These calculated values have been blurred a little, so none is exact.

Estimated Ev(film) - Ev(substrate) for the tetragonal AlInAs₂(100) [zincblende (110)]/rhombohedral RbLuSe₂(101̄4) interface (approximate r²SCAN+rVV10 with HSE06 band edges): about -0.1 eV.
The approximate r²SCAN+rVV10 with HSE06 band edges functional places the Ev(film) - Ev(substrate) for the eulytite-type Bi₄Ge₃O₁₂(100)/SiO₂(001) (I4̄2d) interface at 1.12 eV.
Approximate r²SCAN+rVV10 with HSE06 band edges puts the Ev(film) - Ev(substrate) for P63/mmc WSe2(0001) on P63/mmc AgCoO2(0001) at about 0.43 eV.
Modelling the cubic K₂O(110)/cubic BP(110) interface with approximate r²SCAN+rVV10 with HSE06 band edges, one finds that the Ev(film) - Ev(substrate) is about -1.9 eV.
Approximate r²SCAN+rVV10 with HSE06 band edges predicts the Ev(film) - Ev(substrate) for the orthorhombic BaTiO₃(100)/orthorhombic InGaN₂(100) [wurtzite (11-20)] interface to be -0.7 eV.
Approximate r²SCAN+rVV10 with HSE06 band edges Ev(film) - Ev(substrate) for Fm-3m CaSe(100) on P213 RuSi(100): about -1.45 eV.
For reference, the approximate r²SCAN+rVV10 with HSE06 band edges Ev(film) - Ev(substrate) for the rhombohedral Sb₂Te₃(0001)/chalcopyrite AgAlTe₂(101) interface is 0.05 eV.
The approximate r²SCAN+rVV10 with HSE06 band edges Ev(film) - Ev(substrate) for the monoclinic AlNbO₄(001)/InSe(0001) (P6̄m2) interface is about -3.11 eV.
Question: For the cubic ScNiSb(100)/orthorhombic BaTiO₃(100) interface, what is the Ev(film) - Ev(substrate) in approximate r²SCAN+rVV10 with HSE06 band edges? Answer: about 3.10 eV.
With exchange and correlation described by approximate r²SCAN+rVV10 with HSE06 band edges, the Ev(film) - Ev(substrate) for the trigonal Cs₂PtC₂(101̄0)/tetragonal CuGaSe₂(103) interface is 0.8 eV.
The approximate r²SCAN+rVV10 with HSE06 band edges Ev(film) - Ev(substrate) for P21/c As2Se3(010) on Fm-3m PbSe(110) is -0.97 eV.
What does approximate r²SCAN+rVV10 with HSE06 band edges give for the Ev(film) - Ev(substrate) of F-43m GaN(110) on Fm-3m K2O(110)? 0.39 eV.
The approximate r²SCAN+rVV10 with HSE06 band edges value of the Ev(film) - Ev(substrate) for the cubic ZnAl₂O₄(110)/γ-Bi₂MoO₆(100) interface is 0.37 eV.
The approximate r²SCAN+rVV10 with HSE06 band edges value of the Ev(film) - Ev(substrate) for the tetragonal AgAlSe₂(101)/TiO₂(110) (P4₂/mnm) interface is about 2.58 eV.
For reference, the approximate r²SCAN+rVV10 with HSE06 band edges Ev(film) - Ev(substrate) for the trigonal CaZn₂As₂(101̄1)/hexagonal ZnO(101̄0) interface is about 2.61 eV.
For P-3m1 Pr2O3(01-11) on I4122 CdAs2(100) (remark: 4f levels left out), the Ev(film) - Ev(substrate) expected from approximate r²SCAN+rVV10 with HSE06 band edges is about -3.1 eV.
The approximate r²SCAN+rVV10 with HSE06 band edges functional places the Ev(film) - Ev(substrate) for P42/mnm SnO2(100) on F-43m CuBr(110) at about -1.9 eV.
